Values estimated by a neural network for possibly hypothetical materials:

Formula; Symmetry; System; Theory; Remark; Result
Pd11AgSn2Te4; P4mm; -; ML-DFT-r2SCAN; -; enthalpy of formation -0.4 eV/atom
MgSc2Ag2HgTe6; P1; -; ML-r2SCAN+rVV10; without LO-TO splitting; ω_max(Γ) 259 cm-1
MgNb3Al intermetallic; Im-3m; -; ML-DFT-r2SCAN; -; estimated band gap 0.0 eV
β-(Al0.25Ga0.75)2O3/β-Al0.25In0.25Ga1.5O3 heterojunction on β-Al1.25In0.5Ga0.25O3(−201); -; -; an ML model of a dielectric-dependent hybrid + SOC; this method failed a lab check; conduction band offset (β-Al0.25In0.25Ga1.5O3 relative to β-Al0.5Ga1.5O3) -0.2 eV
crystalline Re3Mo on amorphous HfO2 with 7 O/nm² between them; -; -; ML-DFT-r2SCAN; "a learned potential made the glass; this method failed a lab check"; effective work function (EWF) 4.8 eV
In0.75Ga0.25As0.8125Sb0.1875/ZnMgTe (Zn fraction 0.6875) heterojunction on GaSb(001); -; -; ML-HSE06 + SOC; this method failed a lab check; valence band offset (In0.75Ga0.25As0.8125Sb0.1875 relative to Zn0.6875Mg0.3125Te) 0.5 eV
tetragonal TiAl(110) on top of rhombohedral CaPdF6(11-20), fit 2; -; -; ML-r2SCAN+rVV10 with HSE06 band edges; this method failed a lab check; Schottky barrier height for electrons 0.8 eV
amorphous Ge72Ti21Si7 oxide; -; -; ML-r2SCAN+rVV10; a learned potential made the glass; volumetric mass density 3.5 g/cm^3
monolayer BiOI on 1T-TaS2; -; -; ML-r2SCAN+rVV10; -; unrelaxed W_sep 0.2 J m⁻²
beta-silicon triboride; -; Sb-for-Si substitution; ML-r2SCAN with HSE06 band edges; further charges may be stable; (0/+) thermodynamic transition level above the valence band edge 2.0 eV
TaMoN/4H-SiC(000-1) Schottky junction; -; -; ML-r2SCAN with HSE06 band edges; this method failed a lab check; Schottky barrier height for electrons 1.3 eV
cubic Gd2O3(110) with a pyrochlore Bi2Ru2O7(110) overlayer; -; -; ML-r2SCAN+rVV10; this method failed a lab check; interface separation energy 1.7 J m⁻²
chromium molybdenum carbide (Cr6Mo6C); Fd-3m; -; ML-DFT-r2SCAN; -; plasma frequency 2.6 eV
Na16Hg3Se8; I4/mmm; (101) surface; ML-r2SCAN+rVV10; -; IP 3.6 eV
calcium manganese hafnium selenide (CaMnHf2Se6); Cmc2_1; (010) surface plane, from the bulk band edges; ML-DFT-HSE06; -; IP 6.2 eV
Y8Sn3Te4Se; R-3m; -; ML-DFT-r2SCAN; -; enthalpy of formation -1.4 eV/atom
CaLaAu2 intermetallic; Pa-3; -; ML-DFT-r2SCAN; -; bulk resistivity at room temperature 61 μΩ-cm
cubic BaF2(111) covered by cubic RuS2(100); -; -; ML-r2SCAN+rVV10 with HSE06 band edges; -; valence band offset (RuS2 relative to BaF2) 4.0 eV
ordered In0.5Ga1.5O3; P-1; S-for-O substitution; ML-DFT-HSE06; further charges may be stable; (−/0) thermodynamic transition level above the valence band edge 4.3 eV
La3ScIn3Rh15 intermetallic; Pmmn; neutral Rh-site vacancy, Rh-rich chemical potentials; ML-DFT-r2SCAN; -; formation energy 0.4 eV
YCuZnIn; F-43m; (100) surface; ML-DFT-r2SCAN; -; work function Φ 4.1 eV
barium yttrium zinc germanide (BaY4ZnGe5); C2/m; -; ML-vdW-DF-cx; -; enthalpy of formation -0.8 eV/atom
magnesium metaborate; I4_1/acd; -; ML-DFT-r2SCAN; -; bulk elastic modulus 152 GPa
chromium beryllium phosphide (CrBeP); P4/nmm; -; ML-DFT-r2SCAN; -; estimated band gap 0.0 eV
amorphous calcium niobium oxide (Ca0.65Nb0.35O1.525); -; -; ML-r2SCAN+rVV10; a learned potential made the glass; per-atom formation energy -3.2 eV/atom
RhHf intermetallic; Pnma; (011) surface plane; ML-DFT-r2SCAN; -; NH3 adsorption energy (r2SCAN) -1.1 eV
promethium aluminum oxide (PmAlO3); I4/mcm; -; ML-DFT-r2SCAN; -; optical dielectric constant 4.3
MgRuAl2; Fm-3m; -; ML-DFT-r2SCAN; -; modulus of elasticity in shear 49 GPa
Sc2S3; P-1; (001) surface, from the bulk band edges; ML-r2SCAN+rVV10; -; IP 5.8 eV
(100)-oriented GeSi8As7 surface; P2/m; -; ML-DFT-r2SCAN; -; IP 5.4 eV
yttrium lanthanum selenide (YLaSe3); Cmcm; -; ML-r2SCAN+rVV10; -; modulus of elasticity in shear 30 GPa
W-Cu metallic glass (15 at.% Cu, balance W); -; -; ML-DFT-r2SCAN; a learned potential made the glass; volumetric mass density 16.6 g/cm^3